Estimated by a model fitted to DFT

We ran ML-predicted r2SCAN+rVV10 on a tetragonal ZrS(001)/orthorhombic CaBr$_{2}$(100) junction (remark: this method failed a lab check: work of separation) and found that its W$_{sep}$ is 0.26 J m-2.